Surrogate-model predictions

Calculations on tetragonal YSi2(103)/CuAu3(111) with surrogate r2SCAN+rVV10 yield a work of separation of 2.1 J/m^2. Calculations on WB2(0001)/CaWO4(101) with surrogate r2SCAN+rVV10 (remark: this method failed a lab check: work of separation) yield a work of separation of 1.2 J/m^2.